{"compound": "cubic ErSb(100) on tetragonal LiOH(001)", "method": "ML-r2SCAN+rVV10 with HSE06 band edges", "remark": "this method failed a lab check; 4f levels left out", "p-type Schottky barrier [eV]": 4.28}
{"compound": "V4RuGaC2", "space_group": "P-6m2", "method": "ML-r2SCAN", "imaginary part of the interband dielectric function at 3 eV": 18.5}
{"compound": "CaF2-type NiSi₂(110) on tetragonal AlInAs₂(001) [zincblende (100)]", "method": "ML-r2SCAN+rVV10 with HSE06 band edges", "remark": "this method failed a lab check", "p-type Schottky barrier [eV]": 0.62}
{"compound": "La₂Ru₄AgGe₃", "space_group": "P3", "method": "ML-r2SCAN", "speed of sound (transverse waves) [km s⁻¹]": 2.19}